# ML estimates for known or invented materials

ML-r²SCAN+rVV10 shifted to the HSE06 gap gives C10H12CuSi8S2 in P21/c a direct absorption onset at α = 1 μm⁻¹ of 2.93 eV.

ML-r²SCAN+U shifted to the HSE06 gap predicts that NaRb2GeF6 in C2/m, No. 12 has a direct absorption onset at α = 1 μm⁻¹ of 4.65 eV.